Machine-learning estimates for possibly hypothetical materials.

Paired Lu-on-Sc and Sc-on-Lu antisites in LuScN₂ (space group Pm) (charge: 0) was studied in ML-r2SCAN, where its defect formation energy E_form of a closely spaced antisite pair equals -0.10 eV.
Within ML-r²SCAN+rVV10, glassy Ga–Sb–S (64 at.% Ga, 16 at.% Sb and 20 at.% S) (remark: a learned potential made the glass) is found to have a dens. of 5.06 g/cm³.
C₁₈H₁₆N₄O₂S (space group P1) was studied in ML-TASK, where its estimated VBM–CBM gap equals 3.18 eV.
Potassium incorporated on the barium sublattice in BaLa₂Sc₂O₇ (space group P4₂/mnm) was studied in ML-HSE06 (remark: further charges may be stable), where its E(-/0) - E_VBM equals 0.45 eV.
Within ML-r2SCAN, CuZrVS₄ (space group Imma) is found to have an intraband plasma frequency of 0.85 eV.
Pd as a dilute alloying solute in body-centered cubic molybdenum was studied in ML-r2SCAN, where its enthalpy of solution from the pure element equals 0.95 eV.
Within ML-r²SCAN+rVV10 with HSE06 band edges, a selenium vacancy defect in chalcopyrite lithium gallium selenide (under the most favorable growth conditions for the defect) (remark: further charges may be stable) is found to have a defect formation energy with EF halfway between the VBM and CBM of 1.94 eV.
BiInO₃(110) on Au₂O₃(110), fit 2 was studied in ML-r²SCAN+rVV10 (remark: this method failed a lab check), where its ideal work of separation (W_sep) equals 2.12 J/m^2.
Within ML-r2SCAN, Zr3Cu4Si2 on InGaP2(110) is found to have an interfacial energy γ of 0.14 J/m^2.
Ag₃CrO₄F (space group P4̄3m) was studied in ML-r2SCAN (remark: without LO-TO splitting), where its ω_max(Γ) equals 850 cm-1.
Within ML-r2SCAN, InTi2Se2S2 (space group C2/m) is found to have a shear elastic modulus of 21.6 GPa.
Na6MgO4 (space group P63mc) was studied in ML-r²SCAN+rVV10, where its estimated VBM–CBM gap equals 2.66 eV.
Mg-ended cubic perovskite-structured KMgF₃(001) with a Cd(0001) overlayer was studied in ML-r²SCAN+rVV10 (remark: this method failed a lab check), where its separation work equals 0.37 J/m^2.
bilayer CuInP₂Te₆ was studied in ML-r²SCAN+rVV10 (remark: this method failed a lab check), where its work of adhesion (Wad) equals 0.296 J/m^2.
Within ML-r2SCAN, the (11-20) surface of Li9Si (space group R-3m) is found to have a surface energy γ of 0.53 J/m^2.
KNbAg₂S₄ (space group P4̄2₁m) was studied in ML-r²SCAN+rVV10 (remark: without LO-TO splitting), where its ω_max(Γ) equals 425 cm-1.
Within ML-r²SCAN+rVV10, paired Se-on-H and H-on-Se antisites in Be₂H₂Se (space group I4̄2d) (charge: 0) is found to have a defect formation energy E_form of a closely spaced antisite pair of 2.93 eV.
Within ML-r2SCAN, the (001) face of Cu₂VBO₆ (space group P2₁/c) is found to have a surface energy γ of 0.53 J/m^2.
V₂Ru₃Cr (space group P4/mmm) was studied in ML-r2SCAN, where its shear elastic modulus equals 108 GPa.
Within ML-r2SCAN, V as a dilute alloying solute in calcium (Ca) (space group Im3̄m) is found to have an enthalpy of solution from the pure element of 1.24 eV.
Within ML-r2SCAN, CaPt deposited on HfO₂, with 7 interfacial O atoms per nm² (remark: a learned potential made the glass; this method failed a lab check) is found to have an eWF of 4.09 eV.
Within ML-r2SCAN, La in Ir at 600 K is found to have a free energy of grain boundary segregation of -2.20 eV.
Within ML-r2SCAN, Y₂Fe₂SnGe₃Pd₂ (space group P2₁/c) is found to have an intraband plasma frequency of 2.04 eV.
Cu₃NbS₄(100) grown on Ga₂Te₅(121) was studied in ML-r²SCAN+rVV10 with HSE06 band edges, where its valence band lineup (Cu₃NbS₄ measured from Ga₂Te₅) equals -0.16 eV.
TiAl₃(101) on Bi₂Se₃O₁₀(100) was studied in ML-r²SCAN+rVV10 (remark: this method failed a lab check), where its ideal work of separation (W_sep) equals 3.95 J/m^2.
HfH7C9Se3O12 (space group P21) was studied in ML-r²SCAN+rVV10, where its electron effective mass equals 9.0 mₑ.
Within ML-r2SCAN, Cs2SrCaAs2 (space group R-3) is found to have a ΔEf of -1.00 eV per atom.
PbSc₂S₄ (space group Cmcm) (300 K) was studied in ML-r²SCAN+rVV10, where its lattice thermal conductivity κl in the absence of isotopic disorder equals 1.65 W/mK.
CaI₂·2H₂O (space group C2/m) was studied in ML-r²SCAN+rVV10, where its electron effective mass equals 0.40 mₑ.
β-Al1.5In0.5O3/β-Al0.5In0.5GaO3 on β-Al0.5Ga1.5O3(010) was studied in an ML model of a dielectric-dependent hybrid + SOC (remark: this method failed a lab check), where its valence band lineup (β-Al₁.₅In₀.₅O₃ measured from β-Al₀.₅In₀.₅GaO₃) equals -0.46 eV.
The (11-20) surface of NiCdO2 (space group R-3m) (from the bulk band edges) was studied in ML-HSE06, where its E_vac − E_VBM equals 5.65 eV.
Within ML-r2SCAN, HfMg3Ge (space group I4mm) is found to have an estimated VBM–CBM gap of 0.00 eV.